Estimated by a model fitted to DFT

wurtzite GaN, interstitial C beside Hf in place of one Ga atom by ML-HSE06 (remark: shallow levels aren't counted) -> +2/+1 ionization level above the VBM 1.21 eV